Task: estimate the ML-DFT (r2SCAN) result for Pd8In2Ga in C2/m, #12.
Answer: room-temperature resistivity 8.4 μΩ-cm

Task: estimate the ML-DFT (r2SCAN) result for LiMgPt2 in Fm-3m, #225.
Answer: room-temperature resistivity 3.48 μΩ-cm

Q: What does ML-DFT (r2SCAN) give for Mg2Cu4Au3 in I4mm, #107?
A: The room-temperature resistivity is 5.2 μΩ-cm.

Q: What does ML-DFT (r2SCAN) give for DyRhAl5 in P4/mmm, #123?
A: The room-temperature resistivity is 11.6 μΩ-cm.

Q: What does ML-DFT (PBEsol) give for HfNbAl4 in Cm, #8?
A: The room-temperature resistivity is 24.6 μΩ-cm.

Task: estimate the ML-DFT (r2SCAN) result for Mn25Ge2P6C3 in Pmna, #53.
Answer: room-temperature resistivity 138 μΩ-cm

Q: What does ML-DFT (PBEsol) give for CaTiGe2 in Cmcm?
A: The room-temperature resistivity is 53 μΩ-cm.

Q: What does ML-DFT (r2SCAN) give for La3Ni2Mo4Rh3 in R-3m?
A: The room-temperature resistivity is 94 μΩ-cm.